Compound	Symmetry	Method	Modulus of elasticity in shear [GPa]
Eu3S4	I-43d	ML-DFT (r2SCAN)	29.6
RbNi3(PO4)(P2O7)	No. 14	ML-r2SCAN+U	48.1
Hg2Ga8SnSe3O13	Cm	ML-r2SCAN+rVV10	41.3
K6MnZrTiO4F8	C2/m	ML-r2SCAN+rVV10	34.0
C9H8ClN9O6	No. 2	ML-r2SCAN+rVV10	6.6
Si5Sr4Ti4O16	No. 65	ML-r2SCAN+rVV10	79
mercury palladium vanadium oxide HgPdV2O8	No. 164	ML-DFT (r2SCAN)	21.7
Pd5Pt4Si4	I4/m	ML-DFT (r2SCAN)	43.2
Li8Mn3Si4O15	No. 5	ML-r2SCAN+U	45.8
Cu(BrO3)2	No. 205	ML-r2SCAN+U	17.7
Ba-In-Pd-Pt compound Ba22In4PdPt7	No. 12	ML-DFT (r2SCAN)	8.3
Y6InGaPdN	Pnma	ML-DFT (r2SCAN)	41.2
scandium nickel boride ScNi6B4	No. 121	ML-DFT (r2SCAN)	94
Li-Rh-Al compound LiRhAl2	No. 67	ML-DFT-PBEsol	75
Sc-Ni-Sn compound ScNi2Sn5	No. 139	ML-DFT (r2SCAN)	29.7
Hf-Cd-Zn compound Hf4CdZn	No. 65	ML-DFT (r2SCAN)	51
zirconium tantalum technetium carbide Zr2TaTc2C3	No. 139	ML-DFT (r2SCAN)	160
palladium aluminum germanide PdAlGe	No. 216	ML-DFT (r2SCAN)	25.7
TiV10SiC3N3	No. 8	ML-DFT (r2SCAN)	138
Mg2SnGeAs4	No. 82	ML-r2SCAN+rVV10	26.8
zinc gold oxide Zn2Au2O3	No. 14	ML-DFT (r2SCAN)	26.1
In2Ge6Bi5Se13	P4/mmm	ML-r2SCAN+rVV10	20.6
strontium lanthanum telluride Sr2La3Te6	No. 12	ML-r2SCAN+rVV10	21.5
Ba3Zn2Ge2	C2/m	ML-DFT (r2SCAN)	15.8
Ti4Nb3CuAs7Ru3	P-4m2	ML-DFT (r2SCAN)	71
Mg12Sc3Ni32As15P2	No. 25	ML-DFT (r2SCAN)	58
silver nickel fluoride AgNiF3	No. 167	ML-r2SCAN+U	29.0
scandium chromium titanium sulfide ScCr3TiS8	No. 160	ML-DFT (r2SCAN)	34.2
Ni-Rh-Al compound NiRh3Al4	No. 162	ML-DFT (r2SCAN)	85
RhRuB2	I41md	ML-DFT-PBEsol	116
Zn(OH)2·H2O	P31c	ML-DFT (r2SCAN)	11.8
Bi3Te2S2Cl	No. 107	ML-r2SCAN+rVV10	17.2